* AlLaO4Rb2(1 1 0) surface [F-43m, No. 216]: ML-r²SCAN ionization potential 3.36 eV
* bilayer V4Co2PdSe12: ML-r2SCAN+rVV10 (remark: this method failed a lab check) work of separation 0.376 J/m²
* bilayer Pd3Ge2Te2: ML-r2SCAN+rVV10 (remark: this method failed a lab check) work of separation 0.541 J/m²
* NASICON-type As3Hf2NaO12, aluminum atom occupying a hafnium lattice site (AlHf), in the growth that favours it most: ML-r2SCAN with HSE06 band edges (remark: further charges may be stable) formation energy with Fermi level in mid gap 0.75 eV
* trigonal Ti2O(10-10)/HfO2(001) (Pbca) stack: ML-r2SCAN+rVV10 with HSE06 band edges (remark: this method failed a lab check) electron barrier 1.25 eV
* KPO4·H2O [P-1], (001) surface, from the bulk band edges: ML-r2SCAN+U ionization potential 7.10 eV
* In3SbSe2 [Immm, No. 71], neutral missing indium atom (VIn), In-rich: ML-r²SCAN defect formation energy 0.40 eV
* Ga(010) on an AlF3(11−20) (rhombohedral trifluoride type) substrate: ML-r2SCAN+rVV10 with HSE06 band edges electron barrier 2.17 eV